Predictions of a model fitted to DFT

Crystal, Space group, Method, Result
LaAsO4, I4_1/amd, ML-r2SCAN, density-of-states mass of conduction electrons 0.60 mₑ
Be2Rb4Cs2O5, C2/m, ML-r2SCAN, single-crystal elastic constant C11 53 GPa